Surrogate-model predictions

HfO2 (Pca21), Sc at a site normally held by Hf with a single N interstitial as its nearest neighbour by surrogate HSE06 (remark: shallow levels aren't counted) => transition level above valence band (-1/-2) 2.85 eV